Surrogate-model predictions

{"compound": "cuprite Cu2O", "system": "Li at a Cu site beside K substituting for Cu", "method": "ML-HSE06", "charge-neutral pair binding energy [eV]": 0.12}
{"compound": "rutile SnO2", "system": "Nb on Sn's site next to interstitial Mn", "method": "ML-estimated HSE06", "binding energy (positive if they attract) (Nb_Sn(+1) + Mn_i(+4) → Nb_Sn–Mn_i(+5)) [eV]": -1.1}
{"compound": "CuAu-I ordered InGaAs2", "space_group": "P-4m2", "system": "Zn at an In site next to a Ni_i interstitial, an ordered alloy", "method": "estimated HSE06", "binding energy with pair and constituents neutral [eV]": 0.66}
{"compound": "GeO2", "space_group": "P42/mnm", "system": "C migration by the interstitial mechanism, rutile, charge 0", "method": "ML-estimated HSE06", "migration barrier [eV]": 1.72}